Estimates, from a fitted model

For each compound: ML-estimated static dielectric constant; ML-estimated band gap [electron volts]
Dy2ZnBr8: 7.3 4.77
LiMgTaO4: 13 4.90
BaTi2Si3PbO12: 23 3.26
Dy0.98Ho0.02Cl3 (R-3, no. 148): 6.4 6.06
Sr5Ta2.21Nb1.79O15: 35 4.08
Ce4CrS9: 17 1.52
ZnH4P2O8 (P2_1/c, no. 14): 6.0 6.60
Cd0.45F2Pb0.55: 18 5.77